Properties predicted by machine learning (not simulated directly)

compound & symmetry & theory & result \\
\hline
TaHf$_4$N$_7$ & C2/m & ML-r2SCAN & ε$_{elec}$ from r2SCAN 10.3 \\
Ba2CaCuAl2F14 & C2/c & ML-r2SCAN and HSE06 & electronic dielectric constant 2.19 \\
SnP$_2$Se$_6$ & R3 & ML-r2SCAN & ε$_{elec}$ from r2SCAN 8.1 \\
Hf$_2$Tb$_2$O$_7$ pyrochlore & - & ML-r2SCAN & electronic dielectric constant 4.29 \\